Estimated by a model fitted to DFT

## Sc2O3, Ge atom at an interstitial site [0], bixbyite
ML-predicted r2SCAN results
migration barrier: 1.06 eV

## hexagonal La2O3, P on La's site next to Y on La's site
ML-estimated HSE06 results
pair binding energy at total charge -2: 0.23 eV

## bulk 2H-MoS2, F_i interstitial beside a Fe_Mo substitution
estimated HSE06 results
neutral-state association energy: -0.02 eV

## c-In2O3, complex of one Al atom in place of a host In atom and Ni on the In sublattice at nearest-neighbour separation
estimated HSE06 results
binding energy for E_F pinned at the host's own trapped hole's level: 0.13 eV